ML estimates for materials that may not exist (not simulated directly):

Within ML-r2SCAN, the (101) surface of AlGeHfNi (I-4m2, #119) is found to have a surface energy σ of 1.60 J/m2.